Learned estimates of DFT results for real and hypothetical materials (not calculations)

Li4Ba3Sb4 (Immm) by ML-r2SCAN+rVV10 -> elastic constant (C33) 72 GPa
GaGe5 (Cmmm) by ML-r2SCAN -> elastic constant (C33) 125 GPa
BiPdSr (Pnma) by ML-r2SCAN+rVV10 -> elastic constant (C33) 98 GPa
BiPt2Sc (P4/mmm) by ML-r2SCAN -> elastic constant (C33) 162 GPa
Ag3AlF6 (C2/m) by ML-r2SCAN -> elastic constant (C33) 96 GPa
Al9PdRh2Sc6 (Cmmm) by ML-r2SCAN -> elastic constant (C33) 172 GPa
EuPSe3 (P21/c) by ML-r2SCAN+rVV10 -> elastic constant (C33) 61 GPa
BiFrTi (Fddd) by ML-r2SCAN -> elastic constant (C33) 42 GPa
Au2MgSb (P4/mmm) by ML-r2SCAN -> elastic constant (C33) 118 GPa
Ti8Tc4O3 (C2/m) by ML-r2SCAN -> elastic constant (C33) 353 GPa
C20H16Cl2P2O4Zn2 (P-1) by ML-r2SCAN+rVV10 -> elastic constant (C33) 19 GPa
Ta4Nb5Ru (P4/mmm) by ML-r2SCAN -> elastic constant (C33) 288 GPa
As3Be2Hf2O16P (I-4m2) by ML-r2SCAN+U -> elastic constant (C33) 319 GPa
In2MgRu (P4/mmm) by ML-r2SCAN -> elastic constant (C33) 129 GPa
HoCuOS (P4/nmm) by ML-r2SCAN -> elastic constant (C33) 131 GPa
La2Pd6Sr (P-3m1) by ML-r2SCAN -> elastic constant (C33) 132 GPa
GeTi (Cmcm) by ML-r2SCAN -> elastic constant (C33) 255 GPa
NSc2Sn (P21/m) by ML-r2SCAN -> elastic constant (C33) 197 GPa
Ni3AlGe (C2/m) by ML-r2SCAN -> elastic constant (C33) 294 GPa
Cr2RhSe6 (C2/m) by ML-r2SCAN+rVV10 -> elastic constant (C33) 97 GPa
BeHfO3 (P1) by ML-r2SCAN -> elastic constant (C33) 323 GPa
HfMg2Pd3 (Cmmm) by ML-r2SCAN -> elastic constant (C33) 148 GPa
Eu2In6Y (P6/mmm) by ML-r2SCAN -> elastic constant (C33) 63 GPa
AsBeClF8In6Se2 (C2) by ML-r2SCAN+rVV10 -> elastic constant (C33) 58 GPa